Machine-learning estimates, not calculations

hexagonal Ti₃Al(101̄0) covered by cubic V(110) by ML-r²SCAN+rVV10 -> interface separation energy 4.5 J m-2
tetragonal LaCuOSe(102) covered by orthorhombic Ba₂PdF₆(100) by ML-r²SCAN+rVV10 -> interface separation energy 0.94 J m-2
Fd-3m LaRu2(111) on Pm-3m NdZn(110) by ML-r²SCAN+rVV10 -> interface separation energy 2.43 J m-2
orthorhombic BaTiO₃(010) covered by cubic Pb(100) by ML-r²SCAN+rVV10 (remark: this method failed a lab check: work of separation) -> interface separation energy 0.48 J m-2
tetragonal Mo₂N(001) covered by hexagonal MgB₂(101̄1) by ML-r²SCAN+rVV10 -> interface separation energy 3.09 J m-2
cubic GaN(110) covered by rhombohedral RbIO₃(112̄0) by ML-r²SCAN+rVV10 -> interface separation energy 1.03 J m-2
Ni(001) on CaO(110) (rock salt structure) by ML-r²SCAN+rVV10 (remark: this method failed a lab check: a work of adhesion's change between two substrates) -> work of interfacial separation per unit area 1.9 J m-2
tetragonal Nb₅Te₄(110) covered by orthorhombic ZrSi(010) by ML-r²SCAN+rVV10 -> interface separation energy 1.27 J m-2
tetragonal Ca₂ZnN₂(001) covered by cubic Co₃O₄(100) by ML-r²SCAN+rVV10 -> interface separation energy 2.19 J m-2
cubic AlAs(110) covered by orthorhombic CaSnO₃(001) by ML-r²SCAN+rVV10 -> interface separation energy 2.02 J m-2
orthorhombic Mo₂C(101) covered by rhombohedral PdCoO₂(011̄2) by ML-r²SCAN+rVV10 -> interface separation energy 3.03 J m-2
Ca(001)/Sc-terminated ScB₂(0001) stack by ML-r²SCAN+rVV10 (remark: this method has passed no lab check, and failed one on pairs that react) -> work of interfacial separation per unit area 1.5 J m-2